Output of a DFT surrogate for known or invented materials (not calculations)

C12H21LiAg2Si in #2 by ML-r2SCAN+rVV10 → energy of formation -0.09 eV per atom
Pt(100)/ML GeSe by ML-r2SCAN+rVV10 with HSE06 band edges (remark: this method failed a lab check) → electron barrier 0.82 eV
InxGa1−xAs (x = 0.4375)/InxAl1−xAs (x = 0.9375) on InP(110) by ML-HSE06 + spin-orbit coupling (remark: this method failed a lab check) → electron barrier from the first layer into the second 0.01 eV
Ti2Cu2Be15 in R-3m by ML-DFT (r2SCAN) → shear modulus 135 GPa
CoCu on amorphous HfO2 by ML-DFT (r2SCAN) (remark: a learned potential made the glass) → unrelaxed work of separation 1.38 J/m²
OsTaHf in #63 by ML-DFT (r2SCAN) → shear modulus 111 GPa
CuCrO2(1-102) [R-3m]/LiC(101) [Immm] by ML-r2SCAN+rVV10 (remark: this method failed a lab check) → work of separation 0.98 J/m²
body-centered cubic Nb, dilute-limit Ga incorporation by ML-DFT (r2SCAN) → heat of solution from its element -0.79 eV